Machine-learning estimates, not calculations

With estimated HSE06, we obtain for the Sn_Al-V_Al pair in wurtzite AlN [P63mc] a binding energy for E_F pinned at the valence band's top of -0.43 eV.

With ML-predicted HSE06, we obtain for Ga at a P site next to an extra, interstitial Co atom in zinc-blende InP a binding energy of the pair in charge state +3 of 0.16 eV.

With surrogate HSE06, we obtain for Zr occupying one Ga site paired with the Ge_In substitutional defect at nearest-neighbour distance in CuAu-I ordered InGaAs2 (an ordered alloy) an energy gain upon Ge_In(+1) + Zr_Ga(+1) → Ge_In–Zr_Ga(+2) of -0.23 eV.

Calculations on Sn occupying one Hf site and K at an interstitial site on neighbouring sites in monoclinic HfO2 [P21/c] with ML-estimated HSE06 yield a fixed-charge binding energy for Sn_Hf(-2) + K_i(+1) → Sn_Hf–K_i(-1) of 0.8 eV.

Calculations on C occupying one Sb site next to N on the Sb sublattice in zinc-blende GaSb with ML-estimated HSE06 yield a binding energy of the neutral pair of -0.19 eV.

Calculations on Cl on O's site next to In on Sn's site in rutile SnO2 [P42/mnm] with ML-HSE06 yield a binding energy with pair and constituents neutral of 3.11 eV.

With ML-predicted HSE06, we obtain for a Ca_Ga substitution next to Hf substituting for Ga in wurtzite GaN a binding energy at E_F = the conduction band's bottom of 0.57 eV.

Calculations on the Mg_i defect immediately neighbouring substitutional Ti on the Mg site in rock-salt MgO with surrogate HSE06 yield a pair binding energy at total charge +2 of 0.8 eV.

Calculations on Te replacing a S atom next to interstitial Cr in 2H-MoS2 [P63/mmc] with ML-estimated HSE06 yield a binding energy for Te_S(0) + Cr_i(+1) → Te_S–Cr_i(+1) of 0.01 eV.

With ML-estimated HSE06, we obtain for the first-neighbour pair formed by one H atom in an interstitial position and the Zr-on-B substitution in BN [F-43m] a binding energy at E_F = the conduction band's bottom of 1.01 eV.

With ML-estimated HSE06, we obtain for the 1NN complex of Re at a site normally held by W with a vacancy left by a missing S atom in 2H-WS2 a reaction energy gain for Re_W(+1) + v_S(0) → Re_W–v_S(+1) of 0.02 eV.

Calculations on one Cl atom in an interstitial position as a nearest neighbour of the N interstitial in monoclinic ZrO2 with estimated HSE06 yield a binding energy (positive if they attract) (Cl_i(+1) + N_i(+2) → Cl_i–N_i(+3)) of 0.29 eV.

Calculations on Cr at an interstitial site and the Be-on-Sn substitution side by side in alpha-SnO [P4/nmm] with ML-estimated HSE06 yield a binding energy (positive if they attract) (Be_Sn(0) + Cr_i(+1) → Be_Sn–Cr_i(+1)) of 2 eV.

Calculations on Ga substituting for Zn next to a Zn_i interstitial in InGaZnO4 [P2/m] (an ordered alloy) with ML-estimated HSE06 yield a binding energy for E_F pinned at the conduction band's bottom of 0.29 eV.

Calculations on As on C's site next to interstitial O in diamond with ML-estimated HSE06 yield a binding energy for E_F pinned at the conduction band's bottom of 2.71 eV.

With ML-estimated HSE06 hybrid DFT, we obtain for K on C's site next to vanadium (V, which isn't a vacancy) on Si's site in 4H-SiC [P63mc] a binding energy (positive if they attract) (K_C(+3) + vanadium_Si(+1) → K_C–vanadium_Si(+4)) of 0.5 eV.

Calculations on Y replacing a La atom paired with a Na_i interstitial in rhombohedral LaAlO3 with ML-HSE06 yield a binding energy with the Fermi level at the valence band's top of 0.06 eV.

With ML-predicted HSE06, we obtain for the nearest-neighbour configuration of the Y_Al substitutional defect and an extra Cl atom between lattice sites in corundum (Al2O3) a defect-pair binding energy for Y_Al(0) + Cl_i(+1) → Y_Al–Cl_i(+1) of 0.54 eV.

With surrogate HSE06, we obtain for a nearest-neighbor pair of a F_O substitution and a C atom occupying a Hf site in hafnon, HfSiO4 a binding energy (positive if they attract) (C_Hf(-3) + F_O(-1) → C_Hf–F_O(-4)) of 2.13 eV.

With ML-predicted HSE06, we obtain for the nearest-neighbour pair of Te occupying one F site and Lu at a site normally held by Ca in CaF2 [Fm-3m] an energy released by the reaction Lu_Ca(+1) + Te_F(+5) → Lu_Ca–Te_F(+6) of -1.5 eV.

Calculations on a complex of phosphorus substituting for germanium and a potassium interstitial in germanium with estimated HSE06 yield a binding energy (positive if they attract) (P_Ge(+1) + K_i(+1) → P_Ge–K_i(+2)) of -0.29 eV.

Calculations on a Li_i interstitial beside tungsten on the hafnium site in Hf0.5Zr0.5O2 in hafnia's polar orthorhombic form, with Hf and Zr in alternate (001) planes with surrogate HSE06 yield an energy lowering upon pairing, W_Hf(-3) + Li_i(0) → W_Hf–Li_i(-3) of 1.17 eV.

Calculations on interstitial Li immediately neighbouring a vacant S site in zinc-blende ZnS with estimated HSE06 yield a binding energy for all-neutral constituents of 1.54 eV.

With ML-estimated HSE06, we obtain for a Cu atom occupying a Ga site next to Y on the Ga site in zinc-blende GaAs [F-43m] a binding energy of the neutral pair of 0.14 eV.

With ML-estimated HSE06, we obtain for Si at a site normally held by Y paired with Sc at a site normally held by Y at nearest-neighbour distance in bixbyite Y2O3 a binding energy, neutral complex from neutral partners of 0.25 eV.

Calculations on a nearest-neighbor pair of a F atom at an interstitial site and a Na atom occupying a Zn site in zinc-blende ZnSe with ML-predicted HSE06 yield a binding energy evaluated at the valence band's top of 0.85 eV.

With surrogate HSE06, we obtain for substitutional As on the Si site paired with one Ru atom in place of a host Si atom at nearest-neighbour distance in diamond cubic Si [Fd-3m] a binding energy (positive if they attract) (As_Si(+1) + Ru_Si(+1) → As_Si–Ru_Si(+2)) of -0.17 eV.

With ML-HSE06, we obtain for a complex of an extra, interstitial Co atom and a Cu interstitial in bixbyite In2O3 a binding energy for Co_i(+2) + Cu_i(+1) → Co_i–Cu_i(+3) of -0.44 eV.

With ML-HSE06, we obtain for the Na_Al-W_Al complex in zinc-blende AlAs a binding energy (attraction positive) for Na_Al(-1) + W_Al(+1) → Na_Al–W_Al(0) of 1.25 eV.

Calculations on scandium replacing a silicon atom next to scandium at a silicon site in α-quartz SiO2 with surrogate HSE06 yield a binding energy associated with Sc_Si(0) + Sc_Si(+1) → Sc_Si–Sc_Si(+1) of 1.4 eV.

With estimated HSE06, we obtain for Si on Ga's site next to interstitial Li in β-Ga2O3 an association energy for Si_Ga(+1) + Li_i(+1) → Si_Ga–Li_i(+2) of -0.36 eV.

With ML-predicted HSE06, we obtain for the C_i defect in the first coordination shell of substitutional Sr on the Zn site in wurtzite ZnO a binding energy of the complex formed via Sr_Zn(0) + C_i(+2) → Sr_Zn–C_i(+2) of 0.17 eV.